Machine-learning estimates for possibly hypothetical materials:

crystal & method & interface energy E$_{int}$ [J/m^2] \\
\hline
F-terminated diamond (001)/Pd$_5$B$_2$ interface & ML-DFT-r2SCAN & -2.72 \\
O-terminated diamond (001)/Pd$_2$Si interface & ML-DFT-r2SCAN & -1.27 \\